Estimated by a model fitted to DFT

Fm-3m RbBr(100) on P-3m1 ZrSe2(0001)
functional: surrogate r2SCAN+rVV10
work of separation: 0.21 J/m^2

fcc Co (111) on trigonal La2O3 (0001)
functional: surrogate r2SCAN+rVV10
remark: this method failed a lab check: work of separation
work of separation: 1.26 J/m^2

tetragonal Sr4As2O (001) on PbFCl-type BaHCl (001)
functional: surrogate r2SCAN+rVV10
work of separation: 0.24 J/m^2

cubic YIr2 (100) on cubic TaIr3 (100)
functional: surrogate r2SCAN+rVV10
work of separation: 5.42 J/m^2

Ccce AuSn4(010) on Pnma BaH2(001)
functional: surrogate r2SCAN+rVV10
remark: this method failed a lab check: work of separation
work of separation: 0.85 J/m^2

cubic Ir (111) on orthorhombic V6Si5 (010)
functional: surrogate r2SCAN+rVV10
work of separation: 5.29 J/m^2

hexagonal MnBi (10-10) on C15 ScNi2 (111)
functional: surrogate r2SCAN+rVV10
work of separation: 2.48 J/m^2

film of Mo (110) on Nb2C (01−12)
functional: surrogate r2SCAN+rVV10
remark: this method has passed no lab check, and failed one on pairs that react
work of separation: 3.99 J/m^2

tetragonal Fe2B (101) on orthorhombic Ru2Si (001)
functional: surrogate r2SCAN+rVV10
work of separation: 4.27 J/m^2

hexagonal AlN (0001)A on rhombohedral MoS2 (0001)
functional: surrogate r2SCAN+rVV10
work of separation: 0.63 J/m^2

monoclinic TaAs2 (10-1) on orthorhombic CaBr2 (010)
functional: surrogate r2SCAN+rVV10
remark: this method failed a lab check: work of separation
work of separation: 0.39 J/m^2

Cc Cu2GeSe3(010) on Pa-3 SrN2O6(110)
functional: surrogate r2SCAN+rVV10
work of separation: 0.22 J/m^2